# Output of a DFT surrogate for known or invented materials (not simulated directly)

Task: estimate the ML-r2SCAN result for intermetallic Sr9Ca6Pd10 in P-62m, no. 189.
Answer: predicted electronic band gap 0.0 eV